Neural-network predictions for known or invented materials:

- Cr1 K1 S4 Zr1 (space group No. 6): ML-r2SCAN shifted to the HSE06 gap birefringence Δn at 589 nm 0.68
- Al3 Pd1 Si2 Zr3 (space group No. 189): ML-r2SCAN resistivity × MFP, worst axis 26.6 ×10⁻¹⁶ Ω m²
- Mg1 O6 Ru1 Sr2 (space group No. 148): ML-r2SCAN V/N 12.0 Å³/atom
- CuAuO2 (space group P63/mmc): ML-r2SCAN reflectance at 450 nm 31.2 %
- TmCo4B4 (space group P42/nmc): ML-r2SCAN interband imaginary permittivity ε″ at 0.5 eV 43.5
- Na5 O4 Sc1 (space group No. 59): ML-HSE06 estimated min. direct gap 3.94 eV
- Mn1 O6 Pb2 (space group No. 136): ML-r2SCAN+U V/N 12.4 Å³/atom
- Ge23 V4 (space group No. 194): ML-r2SCAN specific heat capacity at constant volume c$_{V}$ (T = 298 K) 0.333 J/g·K
- CdIn2SiAs4 (space group I-42m), Ag on Cd's site: ML-r2SCAN+rVV10, against HSE06's band edges energy separation between the deepest defect level and the nearest band edge 0.205 eV
- As2 Li1 O8 Ta1 (space group No. 164): ML-r2SCAN shifted to the HSE06 gap RI at 589 nm 1.84
- O16 Pb1 V6 (space group No. 2): ML-r2SCAN+U speed of longitudinal sound waves 4.57 km/s
- Li4 S5 U1 (space group No. 87): ML-r2SCANh estimated fundamental gap including spin–orbit effects 1.66 eV
- B2 Ba5 O9 (space group No. 119): ML-r2SCAN vibrational free energy at 200 K 45.4 meV per atom
- Au3 Co1 Fe3 Rh1 Sc8 (space group No. 1): ML-r2SCAN real permittivity ε′ at 633 nm -1.1
- In4 Ir5 Rh1 (space group No. 12): ML-r2SCAN reflectance at 550 nm 56.0 %
- ordered Ba$_{0.5}$Ca$_{0.5}$Cu$_{2}$Te$_{2}$ (space group No. 8): ML-r2SCAN+rVV10 m$_{e}$* (DOS) 0.71 m₀